{"formula": "tetragonal Ba2ZnN2(001)/monoclinic MgV2O6(10-1)", "xc": "ML-r²SCAN+rVV10 with HSE06 band edges", "valence band lineup (Ba2ZnN2 measured from MgV2O6) [eV]": 3.15}
{"formula": "Cmcm Gd3NbO7(100) on Fm-3m LiBr(110), fit 2", "xc": "ML-r²SCAN+rVV10 with HSE06 band edges", "remark": "4f levels left out", "valence band lineup (Gd3NbO7 measured from LiBr) [eV]": -0.77}